Learned estimates of DFT results for possibly hypothetical materials (not calculations):

With ML-r2SCAN, we obtain for NaNiCl3 (sodium nickel chloride) (space group No. 21) a widest phonon gap of 2 cm-1.

With ML-r2SCAN, we obtain for Ca3V3Si2 (calcium vanadium silicide) (space group No. 62) a highest plasma frequency of 1.78 eV.

With ML-r²SCAN+rVV10, we obtain for CuY2AlSe4 (copper yttrium aluminum selenide) (space group No. 187) an electron mass (along c) of 1.25 m_e.

With ML-r2SCAN, we obtain for DyCu2P2 (dysprosium copper phosphide) (space group No. 164) a resistivity times mean free path of 13.7 ×10⁻¹⁶ Ω m².

With ML-r2SCAN, we obtain for MgZr4ScMn4 intermetallic (space group No. 127) a lowest plasmon of 14.9 eV.

Calculations on Cs2InSe4 (cesium indium selenide) (space group No. 12) (absolute temperature 300 K) with ML-r²SCAN+rVV10 yield an isochoric heat capacity of 1.10 MJ/(m³ K).

Calculations on Sr4Te2SeS (space group No. 10) with ML-r²SCAN+rVV10 shifted to the HSE06 gap yield a predicted onset above band gap of 0.664 eV.

Calculations on cubic SnTe (110)/orthorhombic MgB4 (101) with ML-r²SCAN+rVV10 with HSE06 band edges yield a conduction offset (film less substrate) of -0.63 eV.

With ML-DD-r²SCANH, we obtain for KPN2 (space group No. 21) an excess of the least direct gap over the band gap by DD-r2SCANH of 0.292 eV.

Calculations on Sb13H13Bi3O2 (space group No. 4) with ML-r²SCAN with spin–orbit coupling yield a r2SCAN gap with the coupling of 0.30 eV.

With ML-r2SCAN, we obtain for Mg2Pt3InAl4 intermetallic (space group No. 115) a colour CIELAB (L*) of 85.9.

With ML-r2SCAN, we obtain for NiAlGa4 intermetallic (space group No. 11) a sunlight absorbed by an opaque piece of 27.1 %.

With ML-r²SCAN with spin–orbit coupling, we obtain for lithium hexafluoroaluminate (Li3AlF6) (space group No. 146) a r2SCAN gap with the coupling of 8.42 eV.

Calculations on Bi3O3(PO4) (space group No. 160) with ML-r2SCAN yield a hole density of states mass of 6.2 m_e.

With ML-r2SCAN, we obtain for Sr2O4Mg3 (space group No. 64) a reflectance (633 nm) of 34.9 %.

With ML-r²SCAN+rVV10, we obtain for tetragonal Sr4P2O (001) deposited on cubic SrF2 (111) a shortest distance across of 2.48 Å.

Calculations on Ba3GaN3 (barium gallium nitride) (space group No. 176) with ML-r²SCAN with spin–orbit coupling yield a r2SCAN gap with the coupling of 0.60 eV.

With ML-r2SCAN, we obtain for AlPdPt2 intermetallic (space group No. 123) a reflectance (633 nm) of 61.8 %.

Calculations on Ba2LaPtGa6 intermetallic (space group No. 166) with ML-r2SCAN yield a states at Fermi level with spin-orbit coupling of 0.430 per eV per atom.

With ML-r2SCAN, we obtain for sodium holmium fluoride (NaHoF4) (space group No. 12) (remark: 4f levels left out) a predicted band gap with spin-orbit coupling of 7.52 eV.

With ML-r2SCAN, we obtain for La3Ni4Zn4 intermetallic (space group No. 217) a lowest plasmon of 12.2 eV.

With ML-r²SCAN+rVV10, we obtain for Ga12Bi3Sb (gallium bismuth antimonide) (space group No. 164) a cohesive energy with spin-orbit coupling of 2.58 eV/atom.

Calculations on Y9MgIn33Mo intermetallic (space group No. 65) with ML-r2SCAN yield a reflectance (550 nm) of 70.6 %.

With ML-r²SCAN+rVV10, we obtain for Ti2Fe2Cl (titanium iron chloride) (space group No. 194) a lead of parallel spins over the best other order of 4 meV per magnetic atom.